Machine-learning estimates, not calculations

{"compound": "wurtzite GaN", "system": "Ti on the Ga site next to an interstitial Mn atom", "method": "ML-HSE", "pairing energy (Fermi energy at the conduction band edge, positive = bound) [eV]": 0.79}
{"compound": "monoclinic ZrO₂", "system": "interstitial Li atom next to an interstitial N atom", "method": "ML-estimated HSE", "remark": "shallow levels aren't counted", "(2+/3+) defect level above the top of the valence band [eV]": 1.81}
{"compound": "4H-SiC", "space_group": "#186", "system": "Cl on the C site next to S on the C site", "method": "estimated HSE", "pairing energy (Fermi energy at the valence band edge, positive = bound) [eV]": -2.42}
{"compound": "2H-MoS₂", "space_group": "#194", "system": "Na on the Mo site next to a S vacancy defect", "method": "estimated HSE", "pairing energy (Fermi energy at the conduction band edge, positive = bound) [eV]": 0.24}
{"compound": "diamond cubic Si", "space_group": "#227", "system": "substitutional Bi dopant next to an interstitial Be atom", "method": "ML-predicted HSE", "pairing energy (Bi_Si⁺ + Beᵢ⁰ ⇌ (Bi_Si–Beᵢ)⁺, positive = bound) [eV]": 0.5}
{"compound": "cuprite Cu₂O", "system": "Cl on the O site next to La on the Cu site", "method": "ML-predicted HSE", "pairing energy (Cl_O⁻ + La_Cu²⁺ ⇌ (Cl_O–La_Cu)⁺, positive = bound) [eV]": 1.37}
{"compound": "monoclinic HfO₂", "system": "Nb on the Hf site next to W on the Hf site", "method": "ML-predicted HSE", "remark": "shallow levels aren't counted", "(2-/-) defect level below the bottom of the conduction band [eV]": 0.59}
{"compound": "indium oxide In₂O₃", "space_group": "#206", "system": "Hᵢ diffusion, bixbyite, +1 charge state", "method": "estimated HSE", "migration barrier [eV]": 0.89}